This document contains no calculations or measurements, only machine-learned estimates of what each named method would give. Some random noise has been added.

Density functional theory with ML-HSE06 hybrid DFT puts the pair binding energy (positive = bound) for neutral defects for Pd on Ge's site next to S on Ge's site in diamond-cubic Ge (Fd-3m) at about 1.8 eV.
The stepwise interstitial binding energy obtained with ML-HSE06 hybrid DFT for the complex formed when O at an interstitial site joins a dopant-vacancy complex of composition Be4V in diamond cubic Si (Fd-3m) (remark: all defects neutral) is 2.2 eV.
For the segregation energy (dopant energy at the best interface site minus that inside the semiconductor) of one Sc atom in an interstitial position in the interfacial region of amorphous SnO₂/Si (001) (remark: an idealized interface; a learned potential made the glass), ML-r2SCAN meta-GGA yields -4.9 eV.
ML-HSE06 hybrid DFT puts the binding energy of the complex (neutral pair from neutral constituents, energy cost of separating the pair) for interstitial Ni next to interstitial Pd in bixbyite In2O3 (Ia-3) at 1.2 eV.
Here the binding energy (positive if they attract) (between neutral defects) for Coᵢ–Fᵢ in cubic yttrium oxide (Ia3̄) is given by ML-HSE06 hybrid DFT as 3.73 eV.
Question: For a substitutional P atom at the interface between Lu and Si (001) (remark: an idealized interface), what is the solute segregation energy (energy with the dopant at its preferred interface site less that with it in the semiconductor) in ML-r2SCAN meta-GGA? Answer: about -1.22 eV.
The value we adopt for the ML-HSE06 hybrid DFT total neutral-cluster binding energy of a dopant-vacancy complex of composition Al3CV in elemental silicon (Si) is about 3.6 eV.
This section concerns a substitutional niobium atom next to chlorine at an interstitial site in diamond cubic Si (Fd-3m), whose pairing energy (neutral defects, isolated defects minus complex) in ML-HSE06 hybrid DFT is 3.06 eV.
With exchange and correlation described by ML-HSE06 hybrid DFT, the binding energy (neutral pair from neutral constituents, > 0 is attractive) for the Ta_Ge–Bi_Ge center in zincblende Si0.5Ge0.5 (an ordered alloy) is about 0.4 eV.
The ML-HSE06 hybrid DFT functional places the binding energy of the complex (neutral defects, positive = bound) for the Cu-Ni pair ($\mathrm{Cu_{Ge}}$–$\mathrm{Ni_{Ge}}$) in diamond-cubic Ge (Fd-3m) at 0.18 eV.
Modelling the Ca_Ge–W_Si center in zinc-blende SiGe (ordered alloy) with ML-HSE06 hybrid DFT, one finds that the binding energy (positive if they attract) (between neutral defects) is 2.4 eV.
The predicted pair binding energy for neutral defects (positive = bound) for the fluorine–silicon complex (F$_{\mathrm{Se}}$–Si$_{\mathrm{Zn}}$) in ZnSe, using ML-HSE06 hybrid DFT, is about 1.24 eV.
We report the ML-HSE06 hybrid DFT binding energy (positive = bound) for neutral defects for the F(i)–Mg(Ge) complex in zinc-blende Si0.5Ge0.5 (compositionally ordered alloy) as 2.0 eV.
Applied to an overlayer of Cu (111) on LiTaO₃ (101̄0) with a sheet density of 2.8e14 S atoms per cm² at the buried interface (remark: not checked against measurements), ML-r2SCAN meta-GGA gives the interfacial work of separation as 0.5 J/m2.
With exchange and correlation described by ML-r2SCAN meta-GGA, the interfacial dopant segregation energy for an extra Hf atom between lattice sites placed at the GdSi₂-on-Si (001) interface (remark: an idealized interface) is -3.1 eV.
